crystal, space group, theory, interband ε_2 at 1.25 eV
Sn4TiMg, I4/mcm, ML-r2SCAN, 34.5